Task: estimate the ML-DFT (r2SCAN) result for CdCl in F-43m.
Answer: electron density-of-states effective mass 0.38 m₀

Q: What does ML-r2SCAN+rVV10 give for TiBa2SiPIO8 in P-1?
A: The electron density-of-states effective mass is 11.9 m₀.

Task: estimate the ML-r2SCAN+rVV10 result for S14H26Cu4 in P-1.
Answer: electron density-of-states effective mass 7.1 m₀

Q: What does ML-r2SCAN+rVV10 give for arsenic(V) fluoride in I4/m?
A: The electron density-of-states effective mass is 0.90 m₀.

Q: What does ML-DFT (r2SCAN) give for TiSrSi3O9 in P-6c2?
A: The electron density-of-states effective mass is 13.0 m₀.

Task: estimate the ML-DFT (r2SCAN) result for RaSi2SnPbO8 in P-1.
Answer: electron density-of-states effective mass 1.17 m₀

Task: estimate the ML-r2SCAN+U result for Ni2Mn3W(VO4)6 in P1.
Answer: electron density-of-states effective mass 6.3 m₀

Q: What does ML-r2SCAN+rVV10 give for RbK2AtO in P1?
A: The electron density-of-states effective mass is 0.33 m₀.

Q: What does ML-r2SCAN+rVV10 give for GaVP2S6 in P1?
A: The electron density-of-states effective mass is 5.5 m₀.

Q: What does ML-r2SCAN+rVV10 give for Tl3SbSc2Te6 in C2/m?
A: The electron density-of-states effective mass is 0.76 m₀.

Task: estimate the ML-DFT (r2SCAN) result for GdInZn2O5 in P63/mmc.
Answer: electron density-of-states effective mass 0.30 m₀

Task: estimate the ML-r2SCAN+rVV10 result for K2YSbTe4 in P2/m.
Answer: electron density-of-states effective mass 0.56 m₀

Task: estimate the ML-r2SCAN+rVV10 result for Gd2SeS2 in P-3m1.
Answer: electron density-of-states effective mass 2.33 m₀

Q: What does ML-DFT (r2SCAN) give for LiNaKAs in Pmn21?
A: The electron density-of-states effective mass is 0.174 m₀.

Task: estimate the ML-DFT (r2SCAN) result for Zn2MgCe3N6 in P3.
Answer: electron density-of-states effective mass 24.9 m₀

Task: estimate the ML-r2SCAN+U result for PdLiF4 in C2/m.
Answer: electron density-of-states effective mass 6.7 m₀

Q: What does ML-r2SCAN+rVV10 give for C15H18ClNO in P21?
A: The electron density-of-states effective mass is 6.5 m₀.

Q: What does ML-DFT (r2SCAN) give for CuNd2CeO6 in P21/c?
A: The electron density-of-states effective mass is 15.0 m₀.

Task: estimate the ML-DFT (r2SCAN) result for Nb3SrO7P in Cm.
Answer: electron density-of-states effective mass 2.30 m₀

Q: What does ML-r2SCAN+rVV10 give for BaNaKCl4 in Imma?
A: The electron density-of-states effective mass is 0.50 m₀.

Q: What does ML-DFT (r2SCAN) give for LuBO3 in R-3c?
A: The electron density-of-states effective mass is 0.55 m₀.

Task: estimate the ML-DFT (r2SCAN) result for SmLiRb2P2S8 in P21/c.
Answer: electron density-of-states effective mass 1.82 m₀

Q: What does ML-DFT (r2SCAN) give for Cd2ThSb2Se5S2 in Cmcm?
A: The electron density-of-states effective mass is 0.58 m₀.

Q: What does ML-r2SCAN+rVV10 give for N2H8MoO4 in C2/m?
A: The electron density-of-states effective mass is 5.9 m₀.